We used a machine-learned model to estimate what the named method would give for every value below; these are not calculations or measurements. Some random noise has been added.

The ML-estimated HSE06 binding energy Eb (neutral defects, energy cost of separating the pair) for Ca on Ge's site next to interstitial Pd in diamond-cubic Ge (Fd-3m) is 1.93 eV.
The ML-estimated HSE06 value of the binding energy for neutral defects (positive = bound) for a nickel–nickel defect pair (Ni(Si)–Ni(i)) in diamond cubic elemental silicon (Fd-3m) is 1.82 eV.
The ML-estimated HSE06 data give the binding energy (positive if they attract) (between neutral defects) for F on Ge's site next to vanadium on Si's site in zinc-blende SiGe (F-43m, an ordered alloy) as 2.56 eV.
Within the ML-estimated HSE06 approximation, the pairing energy (neutral defects, energy released on pairing) for an Al–Pt defect pair (Al_i–Pt_Si) in zinc blende Si0.5Ge0.5 (ordered mixed crystal) takes the value 2.69 eV.
ML-estimated HSE06 binding energy (neutral pair from neutral constituents, positive if bound) for a defect pair of a Ta substitutional and a Ru interstitial defect in Si: 2.09 eV.
Evaluating the complex binding energy (positive = bound) for neutral pair from neutral constituents for a Ru–Cl defect pair (Ru_Si–Cl_Si) in Si with ML-estimated HSE06 gives 2.04 eV.
The binding energy (positive if they attract) (between neutral defects) obtained with ML-estimated HSE06 for Cr_Si–Mg_Si in Si is about 1.4 eV.
ML-estimated HSE06 | interstitial molybdenum added to a dopant-vacancy complex of composition Sb2V in Si | capture energy (drop in energy on adding one neutral interstitial to the neutral cluster) | 2.48 eV
Next is a vanadium interstitial complexed with a substitutional yttrium atom in Si-I, where ML-estimated HSE06 puts the pairing energy (neutral pair from neutral constituents, isolated defects minus complex) at 2.6 eV.
